Estimates for ideal, clean interfaces

TiB(210)/Cs(100) junction; estimated r²SCAN+rVV10; work of separation W_sep 0.85 J m⁻²
R32 Ni3S2(21-31) on P6/mmm NbB2(0001); estimated r²SCAN+rVV10; work of separation W_sep 3.32 J m⁻²
P42/mnm IrO2(101) on Pm-3m RbCaF3(100); estimated r²SCAN+rVV10 (remark: this method failed a lab check: work of separation); work of separation W_sep 1.2 J m⁻²
Cu(111) deposited on VSi2(0001) (C40 type); estimated r²SCAN+rVV10 (remark: this method has passed no lab check, and failed one on pairs that react); work of separation W_sep 3.22 J m⁻²
TaB2(10-11)/Os(0001) junction; estimated r²SCAN+rVV10; work of separation W_sep 4.13 J m⁻²
ScAl3(111)/hexagonal Si3N4(10-10) junction; estimated r²SCAN+rVV10 (remark: this method failed a lab check: work of separation); work of separation W_sep 2.39 J m⁻²
TiTc(110)/AuBr(001) junction; estimated r²SCAN+rVV10 (remark: this method failed a lab check: work of separation); work of separation W_sep 2 J m⁻²
AuBr(001)/AgBr(100) junction; estimated r²SCAN+rVV10; work of separation W_sep 0.36 J m⁻²
TaSi2(0001)/Mg(0001) junction; estimated r²SCAN+rVV10; work of separation W_sep 2.15 J m⁻²
Ti5Te4(110)/NaHoS2(10-14) junction; estimated r²SCAN+rVV10 (remark: this method failed a lab check: work of separation); work of separation W_sep 0.49 J m⁻²
MoB2(10-14)/CaI2(0001) junction; estimated r²SCAN+rVV10 (remark: this method failed a lab check: work of separation); work of separation W_sep 0.36 J m⁻²
Rh(111)/Ge2ON2(010) junction; estimated r²SCAN+rVV10 (remark: this method failed a lab check: work of separation); work of separation W_sep 2.47 J m⁻²
Cu(111)/NbGa3(001) junction; estimated r²SCAN+rVV10; work of separation W_sep 3.01 J m⁻²
Pm-3m TiIr3(110) on P42/mnm Ti2N(210); estimated r²SCAN+rVV10; work of separation W_sep 4.96 J m⁻²
I4/mmm TiAl3(001) on Pm-3m KMgF3(100); estimated r²SCAN+rVV10 (remark: this method failed a lab check: work of separation); work of separation W_sep 0.93 J m⁻²
MgH2(101)/K2O(111) junction; estimated r²SCAN+rVV10; work of separation W_sep 0.27 J m⁻²